# Learned estimates of DFT results for real and hypothetical materials

ML-r²SCAN run on triclinic EuSbSi2Zr4 (#2) finished: imaginary part of the relative permittivity at 633 nm = 16.9
ML-r²SCAN run on cubic CoGaPtRu (#216) finished: imaginary part of the relative permittivity at 633 nm = 26.3
ML-r2SCAN+rVV10 run on tetragonal Bi2CaMg (#129) finished: imaginary part of the relative permittivity at 633 nm = 5.4
ML-r²SCAN run on orthorhombic NaOW3 (#63) finished: imaginary part of the relative permittivity at 633 nm = 18.0
ML-r²SCAN run on Ce2Zr2P2SeS (P2) finished: imaginary part of the relative permittivity at 633 nm = 8.2
ML-r²SCAN run on orthorhombic Ga3Pt2Zn (#65) finished: imaginary part of the relative permittivity at 633 nm = 20.1
ML-r²SCAN run on tetragonal GaZn4Zr3 (#139) finished: imaginary part of the relative permittivity at 633 nm = 20.8
ML-r²SCAN run on hexagonal MnW3Zr2 (#194) finished: imaginary part of the relative permittivity at 633 nm = 30.9
ML-r²SCAN run on tetragonal MnPt2Zr (#119) finished: imaginary part of the relative permittivity at 633 nm = 24.2
ML-r²SCAN run on Sc3Cu2Ga4 (P321) finished: imaginary part of the relative permittivity at 633 nm = 20.6
ML-r²SCAN run on tetragonal AlCo3Cu2 (#123) finished: imaginary part of the relative permittivity at 633 nm = 18.1
ML-r²SCAN run on tetragonal Au2InLu2Ti (#136) finished: imaginary part of the relative permittivity at 633 nm = 22.4
ML-r²SCAN run on tetragonal Ni5Rh2Zn (#139) finished: imaginary part of the relative permittivity at 633 nm = 25.0
ML-r²SCAN run on orthorhombic Cu2NiSrZn (#44) finished: imaginary part of the relative permittivity at 633 nm = 16.2
ML-r²SCAN run on tetragonal Au7CuGa2Si2 (#139) finished: imaginary part of the relative permittivity at 633 nm = 15.5
ML-r²SCAN run on rhombohedral N6Sc8Ti (#148) finished: imaginary part of the relative permittivity at 633 nm = 7.6
ML-r2SCAN+rVV10 run on tetragonal BaCuSe4Te2 (#121) finished: imaginary part of the relative permittivity at 633 nm = 7.5
ML-r2SCAN+rVV10 run on Zr2InBi2 (P4/mbm) finished: imaginary part of the relative permittivity at 633 nm = 21.9
ML-r²SCAN run on cubic AgMgPPd15Pt3 (#216) finished: imaginary part of the relative permittivity at 633 nm = 18.3
ML-r²SCAN run on monoclinic Au2PtSr4 (#12) finished: imaginary part of the relative permittivity at 633 nm = 9.3
ML-r²SCAN run on orthorhombic Al4Pt8Re2Sc (#71) finished: imaginary part of the relative permittivity at 633 nm = 24.1
ML-r²SCAN run on PaVSiW (C2/m) finished: imaginary part of the relative permittivity at 633 nm = 26.8
ML-r²SCAN run on orthorhombic Mo3N6TiZr4 (#71) finished: imaginary part of the relative permittivity at 633 nm = 16.2
ML-r²SCAN run on tetragonal As2Pt3Rh5Sc6 (#119) finished: imaginary part of the relative permittivity at 633 nm = 17.9